Estimated by a model fitted to DFT

When a film of tetragonal TiAl₃ (001) on rhombohedral LiPb (101̄1) is calculated with ML-estimated r²SCAN+rVV10, the work of separation is 1.86 J/m².
We ran ML-estimated r²SCAN+rVV10 on a film of body-centered tetragonal In (101) on orthorhombic CaH₂ (001) (remark: this method failed a lab check: work of separation) and found that its work of separation is 0.67 J/m².
We ran ML-estimated r²SCAN+rVV10 on P-4m2 InGaSb2(100) [zincblende (110)] on P21/m ZrSe3(001) and found that its work of separation is 0.25 J/m².
When a film of cubic HfRu (110) on bcc Cr (110) is calculated with ML-estimated r²SCAN+rVV10, the work of separation is 4.02 J/m².
When a film of hexagonal Ta₂AlC (0001) on CsCl-type SmRh (111) is calculated with ML-estimated r²SCAN+rVV10, the work of separation is 4.11 J/m².
We ran ML-estimated r²SCAN+rVV10 on I4/mmm WSi2(001) on Pm-3m AuZn(110) and found that its work of separation is 2.4 J/m².
When Immm Nb3B4(001) on Cmcm Ca3VN3(100) is calculated with ML-estimated r²SCAN+rVV10 (remark: this method failed a lab check: work of separation), the work of separation is 1.26 J/m².
We ran ML-estimated r²SCAN+rVV10 on a film of hexagonal CuScO₂ (112̄0) on monoclinic Ba₂ZnO₃ (001) and found that its work of separation is 1.46 J/m².
When a film of hexagonal Be (101̄0) on rhombohedral RbLuSe₂ (101̄4) is calculated with ML-estimated r²SCAN+rVV10 (remark: this method failed a lab check: work of separation), the work of separation is 0.69 J/m².
We ran ML-estimated r²SCAN+rVV10 on Pm-3m LuMg(111) on P63/mmc Zr2N2S(0001) (remark: this method failed a lab check: work of separation) and found that its work of separation is 1.94 J/m².
We ran ML-estimated r²SCAN+rVV10 on a film of L12 Ni₃Si (111) on α-Cr₂O₃ (0001) (remark: this method failed a lab check: work of separation) and found that its work of separation is 1.86 J/m².
We ran ML-estimated r²SCAN+rVV10 on a film of orthorhombic YGe (010) on cubic Yb (100) and found that its work of separation is 1.84 J/m².
When a film of tetragonal TaMoN (001) on tetragonal Ti₅Te₄ (110) is calculated with ML-estimated r²SCAN+rVV10, the work of separation is 0.92 J/m².
When Pm-3n Nb3Au(100) on Fm-3m Co2MnSn(100) is calculated with ML-estimated r²SCAN+rVV10, the work of separation is 4.46 J/m².
We ran ML-estimated r²SCAN+rVV10 on a film of cubic YP (100) on orthorhombic MoP₂ (010) and found that its work of separation is 0.9 J/m².
When SrVO₃ (110) with an Al₃Sc (111) overlayer is calculated with ML-estimated r²SCAN+rVV10 (remark: this method has passed no lab check, and failed one on pairs that react), the work of separation is 1.64 J/m².